Estimates, from a fitted model

# ML-estimated fundamental gap [electron-volts]; ML-estimated static dielectric constant ε(0); ML-estimated linear thermal expansion coefficient [10⁻⁶/K]; ML-estimated room-temperature thermal conductivity [W/(m K)]
Ba3Gd0.95Pr0.05InS6 is 2.92 16.2 14 0.8
CsLiAs2S4 is 2.26 12.0 28 1.0
Pr2Ru2S7 is 0.81 18.2 11 2.3
rhombohedral S0.95Se0.05 [R-3m, no. 166] is 2.48 6.4 31 1.5
Rb2SnBr4.7I1.3 is 2.17 7.9 39 0.48
BaYb1.8Lu0.2NiO5 is 2.96 20.2 11 3.0
LiMgAsO4 is 5.76 7.6 12 4.1
Rb2Sr6SiGe3Se15 is 2.45 10.9 17 0.53
Cd0.9Zn0.1SiAs2 is 1.58 13.2 5.9 3.8
Nb2Tl3VS9 is 1.03 24.7 18 0.56
Zr2ON2 is 2.89 24.4 6.9 9
Rb2Ba3(As2O7)2 is 4.72 9.1 17 1.5
cubic Mg0.8Zn0.2O [Fm-3m, no. 225] is 6.07 11.1 12 10
CaTb2S4 is 2.70 15.8 12 1.8
Yb4S3O4 is 2.47 15.3 13 3.7
Er2Zr2S7 is 1.67 32.0 11 1.1
FeBr1.9I0.1 is 4.15 6.1 22 1.5
Eu0.9Ca0.1S is 1.75 12.6 14 2.3
RbIn(BrO3)4 is 4.76 8.0 37 1.2
cubic Ho2Pd2O7 [Fd-3m, no. 227] is 1.51 14.4 7.7 4.9
NbCu3S3.77O0.23 is 2.54 6.2 11 3.2
Ga2Se0.45Te2.55 is 1.18 12.2 10 1.8
Y2Ga4Te7S2 is 1.00 15.4 14 1.0
TiMn0.25Cd0.75O3 is 2.54 37.6 7.2 2.4
monoclinic GaRuO [P21/c, no. 14] is 1.06 21.9 8 7.4
Zn0.9Ga0.06P0.1S0.94 is 2.96 9.2 8 3.6
Rb7TaSb4 is 1.11 9.9 31 0.60
potassium hexabromohafnate is 3.90 8.4 34 0.67
ZnCIN is 4.24 5.9 19 2.1
Lu(TmO2)3 is 5.42 11.9 8 6.8
SrCdSnS4 is 2.63 10.5 12 1.0
In0.6Ga0.4As0.5P0.5 is 1.34 13.1 6.0 7.2